Calculated results with some random noise added

compound	symmetry	system	functional	remark	result
HfO2	Pca21	C on O's site next to N on O's site	approximate HSE06	C_O–N_O(+5) may not be converged; the host may rearrange around C_O(+6); C_O(+6) may not be converged	E_b ((C_O–N_O)⁺⁵ formed from C_O⁺⁶ + N_O⁻¹, positive = bound) 2.93 eV
wurtzite GaN	P63mc	C–S defect pair (C_N–S_N)	approximate HSE06	-	E_b (neutral defects, positive = bound) 2.64 eV
alpha-quartz SiO2	P3221	Hf on Si's site next to interstitial H	approximate HSE06	-	E_b (neutral defects, positive = bound) 0.58 eV
monoclinic ZrO2	P21/c	Ga on Zr's site next to Si on Zr's site	approximate HSE06	the host may rearrange around Ga_Zr–Si_Zr(+2); the host may rearrange around Ga_Zr(+1)	E_b ((Ga_Zr–Si_Zr)⁺² formed from Ga_Zr⁺¹ + Si_Zr⁺¹, positive = bound) 0.73 eV
θ-Al2O3	C2/m	F on O's site next to F on O's site	approximate HSE06	-	E_b ((F_O–F_O)⁰ formed from F_O⁻¹ + F_O⁺¹, positive = bound) 1.33 eV